formula; space group; theory; ρ(300 K) [μΩ-cm]
tetragonal Ta4Sb; I4/m; ML-PBEsol with spin–orbit coupling; 60
orthorhombic LaY6Ga6Pt5Au9; Immm; ML-r2SCAN meta-GGA; 60
Ti10Ga6N; P-31m; ML-r2SCAN meta-GGA; 134
orthorhombic Rh3B; Pnma; ML-r2SCAN meta-GGA; 65
tetragonal Zn2GeMo2C4; I4/mcm; ML-r2SCAN meta-GGA; 33.6
tetragonal Sc2MgAl; P4/mmm; ML-r2SCAN meta-GGA; 26.9
trigonal Ti12Si18Pd2Pt; P3m1; ML-r2SCAN meta-GGA; 54
cubic Mg4Rh7Bi6; Im-3m; ML-r2SCAN meta-GGA; 61